- Bi4Sb6As5Au5 (space group I4/mmm, #139): ML-r2SCAN permittivity at 633 nm (ε2) 24
- La3Pt8Ag (space group R3m, #160): ML-r2SCAN permittivity at 633 nm (ε2) 23